Estimates, from a fitted model

Columns: ML-estimated lattice parameter c [Angstrom]; ML-estimated Debye temperature [kelvin]; ML-estimated enthalpy of formation ΔH_f [eV/at.]; ML-estimated thermal conductivity [W/(cm K)]
lanthanum indium silicide (LaInSi) (I4_1md, #109): 16.48 340 -0.63 0.025
iron cobalt selenide (Fe0.77Co0.23Se) (P4/nmm, #129): 6.41 200 -0.36 0.032
titanium niobium oxide (Ti0.92Nb0.08O2) (P4_2/mnm, #136): 4.906 740 -3.23 0.050
neodymium nickel phosphide (NdNiP) (P6/mmm, #191): 7.35 330 -1.23 0.11
P63/mmc NdCoPb: 5.70 210 -0.40 0.019
InPH5NS5 (P4_32_12, #96): 10.12 230 -0.39 0.011
Bi-Li-Sr compound BiLiSr (P6_3/mmc, #194): 8.56 210 -0.90 0.022
P4/nbm Pt2RuGa12: 9.47 290 -0.36 0.15
Ca2NCl (R-3m, #166): 23.38 440 -1.81 0.048
P4/nmm GdMgReO: 8.08 290 -1.41 0.071
Ba-Zr-Al-Ag compound BaZrAl2Ag4 (P-6m2, #187): 7.38 210 -0.26 0.11
PdIO (P4/nmm, #129): 7.55 170 -0.43 0.053
potassium zinc fluoride (K3ZnF5) (I4/mcm, #140): 10.92 320 -2.92 0.020
P-62m ErPtCd: 3.725 200 -0.87 0.21
sodium vanadium gallium oxide (Na9V8Ga3O29) (P-3c1, #165): 8.68 400 -2.36 0.020
V2As0.7S0.3Ir (P6_3/mmc, #194): 7.54 350 -0.58 0.052
CaAlSiF (P3m1, #156): 9.85 460 -1.72 0.046
Br10MnPb4 (R-3m, #166): 15.15 120 -0.99 0.0050
Ba-Zn-Co compound Ba5Zn5Co (P-6m2, #187): 9.29 150 -0.16 0.047
P4/nmm BaScI: 11.68 160 -1.14 0.013
Mn0.24Pb0.506Sn0.044Bi2.15Te4 (R-3m, #166): 43.91 160 -0.23 0.010
Pr-Al-Sn compound PrAl5Sn (P6_3/mmc, #194): 14.96 340 -0.34 0.22
Nb3AsSe3 (P6_3/m, #176): 3.876 280 -0.93 0.023
P6/mmm SmFe3B2: 4.132 480 -0.37 0.12